Machine-learning estimates, not calculations

## rhombohedral MoS₂(0001)/tetragonal LaOF(101)
ML-predicted r2SCAN+rVV10 results
work of separation per unit area: 0.34 J/m2

## hexagonal La(0001)/tetragonal TiAl(101)
ML-predicted r2SCAN+rVV10 results
work of separation per unit area: 2.4 J/m2

## Fm-3m Co2MnSi(110) on Pmmn Cu3Al(001)
ML-predicted r2SCAN+rVV10 results
work of separation per unit area: 3.18 J/m2

## P63/mmc Zr(0001) on Pbca ZnSb(001)
ML-predicted r2SCAN+rVV10 results
remark: this method failed a lab check: work of separation
work of separation per unit area: 2.37 J/m2